Learned estimates of DFT results for possibly hypothetical materials (not first-principles results)

* TiAl3/GaAs (001) metal-semiconductor junction: ML-r2SCAN interfacial energy per unit area (γ_int) 0.9 J/m²
* La5PtSe4 (I4/mmm, no. 139): ML-r2SCAN+rVV10 bare plasma frequency ωpl 3.2 eV
* Pm-3m Ni3Si(100) on P4/nmm PrOCl(001): ML-r2SCAN+rVV10 with HSE06 band edges (remark: this method failed a lab check; 4f levels left out) electron injection barrier 2.1 eV
* Zn0.5Mg0.5S0.0625Se0.9375/InxAl1−xAs (x = 0.4375), coherently strained to (110)-oriented Ge: ML-HSE06 + spin-orbit coupling (remark: this method failed a lab check) conduction band step from the first layer to the second layer -0.1 eV
* Al0.75Ga0.25As0.1875Sb0.8125/InxAl1−xP (x = 0.5), coherently strained to (001)-oriented GaSb: ML-HSE06 + spin-orbit coupling (remark: this method failed a lab check) conduction band step from the first layer to the second layer -0.6 eV
* In3GeO6 (Ia-3): ML-r2SCAN+rVV10 bare plasma frequency ωpl 3.1 eV
* CuAu (101)–MgF2 (110) (rutile type) interface: ML-r2SCAN+rVV10 (remark: this method failed a lab check) work of separation 0.5 J/m²
* MnFe3B8 (Pmma): ML-r2SCAN estimated band gap 0.0 eV
* ordered Ge0.5Si0.5As(001) surface (P2/m, no. 10): ML-r2SCAN+rVV10 γ_surf 0.1 J/m²
* AgSeO3F (P21), O on F's site, in the growth that favours it most: ML-r2SCAN with HSE06 band edges (remark: further charges may be stable) formation energy (EF = Eg/2) 0.3 eV
* Zr (P63/mmc, no. 194), dilute Bi solute: ML-r2SCAN enthalpy of solution from the pure element -0.9 eV
* C6H6CuBrN2O (P21/c, no. 14): ML-r2SCAN+rVV10 K0 18 GPa
* amorphous Ga57As22Se21: ML-r2SCAN (remark: a learned potential made the glass) static k value 17
* largely disordered HfNi/a-Al2O3: ML-r2SCAN (remark: a learned potential made the glass; this method failed a lab check) metal gate effective work function 3.7 eV
* Ta5OC4 (Immm), (105) surface: ML-r2SCAN electron work function 3.5 eV
* Cd0.0625Mg0.9375S/Al0.3125Ga0.6875As0.8125Sb0.1875 on InP(001): ML-HSE06 + spin-orbit coupling (remark: this method failed a lab check) conduction band step from the first layer to the second layer -0.4 eV
* amorphous Ga–As–Se (10 at.% Ga, 26 at.% As and 64 at.% Se): an ML model of a learned potential dens. 4.3 g/cm3
* Al (111)–LiTaO3 (11−20) (lithium niobate type) interface: ML-r2SCAN+rVV10 (remark: this method failed a lab check) work of separation 1.3 J/m²
* Sc3InO6 (P-1, no. 2): ML-r2SCAN+rVV10 estimated band gap 4.2 eV
* Hf2RhGe (P21/m, no. 11), point defect V_Hf⁰, Hf-rich limit: ML-r2SCAN formation energy E_f 3.0 eV
* Y5Cu2Zn (I4/mcm, no. 140), Y and Cu on each other's sites, charge: 0: ML-r2SCAN total energy change on exchanging the positions of two nearby atoms 1.8 eV
* Ba12Ga9Ge6Sb3CO47 (P21/m): ML-r2SCAN high-frequency dielectric constant ε∞ 3.7
* Ba2CaF6 (Pnma, no. 62): ML-HSE06 estimated band gap 9.1 eV
* InSb (P63mc, no. 186), point defect Pt_In: an ML model of the study of a defect (r2SCAN+rVV10, against HSE06's band edges) (remark: further charges may be stable) defect formation energy E_f (EF at midgap, most favorable chemical potentials) 2.5 eV
* Lu4Zr4Cu2O15 (R3c, no. 161): ML-r2SCAN and HSE06 static dielectric constant ε0 21
* SrTmLiPo3 (Cmcm, no. 63): ML-HSE06 (remark: 4f levels left out) estimated band gap 1.4 eV
* PdIr4Ti4 (I4/m, no. 87): ML-r2SCAN K0 224 GPa
* P63mc GaN(10-10) on R3m ZrCl2(0001): ML-r2SCAN+rVV10 (remark: this method failed a lab check) work of separation 0.3 J/m²
* BaSiAg2CF12 (I4/mmm, no. 139): ML-r2SCAN high-frequency dielectric constant ε∞ 2.1
* amorphous aluminum silicon calcium oxide (Si/(Al+Si+Ca) = 0.11, Ca/(Al+Si+Ca) = 0.1): ML-r2SCAN+rVV10 (remark: a learned potential made the glass) per-atom formation energy -3.2 eV atom⁻¹
* Rb2CaPd2O6 (C2/m, no. 12): ML-HSE06 estimated band gap 2.9 eV
* MgGa2SiAs4(001) surface (I-42m, no. 121), from the bulk band edges: ML-r2SCAN+rVV10 IP 5.1 eV